Rough figures, taken from calculations and perturbed at random

Task: estimate the approximate HSE06 result for the P-on-N substitution as a nearest neighbour of Cd substituting for Ga in wurtzite GaN (remark: Cd_Ga–P_N can rearrange into a lower defect).
Answer: 0/-1 level relative to the VBM 1 eV